Neural-network predictions for materials that may not exist (not first-principles results)

Q: What does ML-r2SCAN give for the Sr2Sc8GaSnO11(001) surface [P4/nmm, tetragonal]?
A: The work function is 2.7 eV.